# Output of a DFT surrogate for possibly hypothetical materials

When N4O4S3 in Amm2 is calculated with ML-r²SCAN, the maximum longitudinal piezoelectric stress coefficient is 0.09 C m⁻².
When NbCoNiO6 in P42nm is calculated with ML-PBEsol+U, the maximum longitudinal piezoelectric stress coefficient is 0.59 C m⁻².
When Bi2Rh4Ti3Sb2 in I-42m is calculated with ML-r²SCAN, the maximum longitudinal piezoelectric stress coefficient is 0.85 C m⁻².
We ran ML-r2SCAN+rVV10 and r2SCAN on Tl3Nb2K3Te8 in P321 and found that its maximum longitudinal piezoelectric stress coefficient is 0.16 C m⁻².
We ran ML-r²SCAN on Al3Li4Ge3O12Cl sodalite and found that its maximum longitudinal piezoelectric stress coefficient is 0.22 C m⁻².
When Zr2TiPd4As4 in I-42m is calculated with ML-r²SCAN, the maximum longitudinal piezoelectric stress coefficient is 0.06 C m⁻².
When SrO3 in Aea2 is calculated with ML-r²SCAN, the maximum longitudinal piezoelectric stress coefficient is 0.60 C m⁻².
We ran ML-r2SCAN+rVV10 and r2SCAN on BiSr4PTe in I4mm and found that its maximum longitudinal piezoelectric stress coefficient is 0.29 C m⁻².
We ran ML-r2SCAN+U and HSE06 on Lu2Nb2O7 in P1 and found that its maximum longitudinal piezoelectric stress coefficient is 1.03 C m⁻².
When HgNaBr3 in P3121 is calculated with ML-r2SCAN+rVV10 and r2SCAN, the maximum longitudinal piezoelectric stress coefficient is 0.09 C m⁻².
When Au2SnSe3 in Cc is calculated with ML-r2SCAN+rVV10 and r2SCAN, the maximum longitudinal piezoelectric stress coefficient is 0.19 C m⁻².
We ran ML-r²SCAN on HgMgLi6CsTe5 in P63mc and found that its maximum longitudinal piezoelectric stress coefficient is 0.25 C m⁻².
We ran ML-r²SCAN on Rb2Al2Si3O10 in Fdd2 and found that its maximum longitudinal piezoelectric stress coefficient is 0.68 C m⁻².
We ran ML-r2SCAN+rVV10 and r2SCAN on In2ZnTe2S2 in P1 and found that its maximum longitudinal piezoelectric stress coefficient is 0.31 C m⁻².
When AlScBa2Te5 in Cmc21 is calculated with ML-r2SCAN+rVV10 and r2SCAN, the maximum longitudinal piezoelectric stress coefficient is 0.15 C m⁻².
We ran ML-r²SCAN on Y2La3BaSe4F9 in P4mm and found that its maximum longitudinal piezoelectric stress coefficient is 0.25 C m⁻².
When BeRb2SiTe2Se2 in Cc is calculated with ML-r²SCAN, the maximum longitudinal piezoelectric stress coefficient is 0.20 C m⁻².
When AlScCa2Se5 in Cmc21 is calculated with ML-r2SCAN+rVV10 and r2SCAN, the maximum longitudinal piezoelectric stress coefficient is 0.56 C m⁻².
When SnHg2S4 in I-4 is calculated with ML-r2SCAN+rVV10 and r2SCAN, the maximum longitudinal piezoelectric stress coefficient is 0.54 C m⁻².
When NiAlO3 in R3 is calculated with ML-r2SCAN+U and HSE06, the maximum longitudinal piezoelectric stress coefficient is 0.61 C m⁻².
We ran ML-r2SCAN+U and HSE06 on SrCaMnTlO5 in C2 and found that its maximum longitudinal piezoelectric stress coefficient is 0.69 C m⁻².
We ran ML-r²SCAN on CaZn2O3 in Cc and found that its maximum longitudinal piezoelectric stress coefficient is 1.35 C m⁻².
We ran ML-r²SCAN on AlBeCN3 in Cc and found that its maximum longitudinal piezoelectric stress coefficient is 0.91 C m⁻².
When ZnBeLi10Na2Te8 in P1 is calculated with ML-r²SCAN, the maximum longitudinal piezoelectric stress coefficient is 0.24 C m⁻².